InMo2BiO9 [C2/c] was studied in ML-r2SCAN, where its effective mass of holes equals 3.9 mₑ.
monazite-type lead(II) selenate was studied in ML-r2SCAN, where its effective mass of holes equals 2.68 mₑ.
Na2BeSiO4 [P2_1/c] was studied in ML-r2SCAN, where its effective mass of holes equals 6.8 mₑ.
Within ML-r²SCAN+rVV10, Rb2LiLuCl6 [Fm-3m] is found to have an effective mass of holes of 1.79 mₑ.
Within ML-r2SCAN, Si3ZrO8 [I4/mmm] is found to have an effective mass of holes of 2.06 mₑ.
Within ML-r2SCAN, Nd12SiSb12NO33F7 [P-1] is found to have an effective mass of holes of 6.4 mₑ.
Within ML-r2SCAN, yttrium aluminum borate [C2] is found to have an effective mass of holes of 7.3 mₑ.
Within ML-r²SCAN+rVV10, C2H8N10O4 [Pc] is found to have an effective mass of holes of 11.0 mₑ.
CrCoH3I2 [P1] was studied in ML-r²SCAN+U+rVV10, where its effective mass of holes equals 2.94 mₑ.
NaPaUO6 [Imma] was studied in ML-r2SCAN, where its effective mass of holes equals 2.42 mₑ.
Au2ZrTiO5 [P-1] was studied in ML-r²SCAN+U, where its effective mass of holes equals 1.04 mₑ.
Within ML-r2SCAN, KLi7Pa8Tl7CuS24 [I-4] is found to have an effective mass of holes of 16.4 mₑ.
Within ML-r²SCAN+rVV10, Ba3Ag2O4 [C2/m] is found to have an effective mass of holes of 2.52 mₑ.
Sm3ScO6 [Cmc2_1] was studied in ML-r2SCAN, where its effective mass of holes equals 2.71 mₑ.
Within ML-r²SCAN+U, BiFe3(BO3)4 [P3_121] is found to have an effective mass of holes of 2.19 mₑ.
CaFe2O4-type strontium yttrate was studied in ML-r2SCAN, where its effective mass of holes equals 3.17 mₑ.
Within ML-r²SCAN+U, Mg2PtSbO6 [P21/m] is found to have an effective mass of holes of 2.93 mₑ.
Within ML-r2SCAN, Ba3Gd2O5Te [P4/mmm] is found to have an effective mass of holes of 0.81 mₑ.
FeCoVO4 [Imma] was studied in ML-r²SCAN+U, where its effective mass of holes equals 2.55 mₑ.
LaYO2(CN2) [P3m1] was studied in ML-r2SCAN, where its effective mass of holes equals 2.96 mₑ.
C15H17ClN2O [P-1] was studied in ML-r²SCAN+rVV10, where its effective mass of holes equals 9.9 mₑ.
Within ML-r²SCAN+rVV10, SbHBrCl [R3m] is found to have an effective mass of holes of 1.20 mₑ.
Within ML-r²SCAN+U+rVV10, K2UBr2Cl4 [C2/m] is found to have an effective mass of holes of 14.6 mₑ.
Within ML-r²SCAN+U, FrMnInF6 [Imma] is found to have an effective mass of holes of 8.3 mₑ.